Surrogate-model predictions

With ML-estimated HSE06, we obtain for a complex of substitutional beryllium on the zirconium sublattice and phosphorus in place of one zirconium atom in m-ZrO2 (remark: shallow levels aren't counted) an energy of the +2/+1 transition below the conduction band bottom of 4.59 eV. With ML-predicted HSE06, we obtain for interstitial Li and Ta on the Hf sublattice on neighbouring sites in polar orthorhombic HfO2 (space group Pca21) (remark: shallow levels aren't counted) a transition level below conduction band (-3/-4) of 0.28 eV. With surrogate HSE06, we obtain for a nearest-neighbor pair of Sn on the Al site and substitutional Si on the Al sublattice in wurtzite AlN (remark: shallow levels aren't counted) a ε(+2/0) measured down from the conduction band edge of 1.73 eV. Calculations on a nearest-neighbor pair of a Mo_Ge substitution and Mo substituting for Ge in rutile GeO2 with estimated HSE06 (remark: shallow levels aren't counted) yield a CBM-referenced depth of ε(+4/+3) of 2.28 eV.